Approximate values from a learned model (not simulated directly):

Compound & Symmetry & Theory & Reflectance at 650 nm [%] \\
\hline
orthorhombic RhPt2RuCa2 & Imm2, No. 44 & ML-r²SCAN & 65 \\
orthorhombic Cr2Fe3Mg3 & Immm, No. 71 & ML-r²SCAN & 59 \\